Au1 Co1 Ni1 Pd1 Zn3 (space group Pmma) was studied in ML-r²SCAN, where its B_0 equals 154 GPa.
Within ML-r2SCAN+rVV10, Sb(0001)/1L BiOCl is found to have a rigid work of separation of 0.2 J/m².
Within ML-r²SCAN, La2 Ni2 Sn1 (space group P4/mbm) is found to have an ω_p of 3.4 eV.
Within ML-r²SCAN, dilute-limit Pd incorporation in beta-tungsten is found to have a solution enthalpy referenced to the pure solute element of 0.7 eV.
Within ML-PBE0, ceria (space group Pca2_1) is found to have an electronic part of the relative permittivity (ε_el) of 5.8.
Within ML-r2SCAN with HSE06's shift, amorphous Sb9Te60Se31 (remark: a learned potential made the glass; this method failed a lab check) is found to have a predicted E_Tauc of 0.6 eV.
Within ML-HSE06+SOC, the Al0.6875Ga0.3125As0.5625P0.4375/InxAl1−xP (x = 0.625) heterojunction on GaAs(001) (remark: this method failed a lab check) is found to have a conduction band offset (In0.625Al0.375P relative to Al0.6875Ga0.3125As0.5625P0.4375) of 0.2 eV.
Within ML-r2SCAN+U, Ga1 Mg1 Se6 Sr3 (space group C2/c) (remark: without LO-TO splitting) is found to have a highest optical phonon frequency at Γ of 270 cm-1.
the Ga(010)/CaMoO4(001) interface was studied in ML-r2SCAN+rVV10 with HSE06 band edges, where its electron Schottky barrier equals 0.5 eV.
Within ML-r2SCAN+rVV10, P-3m1 CaMg2As2(0001) on Fm-3m KCl(100) (remark: this method failed a lab check) is found to have a work per unit area to separate the interface into two free surfaces of 0.4 J/m².
Within ML-r2SCAN+U, Co8(AsPO7)(P2O7)3 (space group P1) is found to have a ΔH_f of -2.0 eV/atom.
Cu in an interstitial position in boron nitride (space group P6_3mc) (in the growth limit that most favours this defect) was studied in ML-r2SCAN with HSE06 band edges (remark: further charges may be stable), where its defect formation energy E^f for a mid-gap Fermi level equals 8.7 eV.
Within ML-r²SCAN, Li5Sn8Ge12Os3Au6 (space group Imm2) is found to have a B_0 of 87 GPa.
The (103) surface of NaHg2InSe4 (space group I-42m) (from the bulk band edges) was studied in ML-r²SCAN, where its ionisation energy equals 5.7 eV.
Within ML-r²SCAN, the (110) surface of MoMn2P (space group Cmcm) is found to have a workfunction of 4.1 eV.
The (110) surface of Ti8Si (space group C2/c) was studied in ML-r²SCAN, where its workfunction equals 3.6 eV.